Estimates for ideal, clean interfaces

L12 CuAu3 (100)/orthorhombic BaGeO3 (001) stack
functional: ML-predicted r²SCAN+rVV10
remark: this method failed a lab check: work of separation
interface separation energy: 0.82 J m-2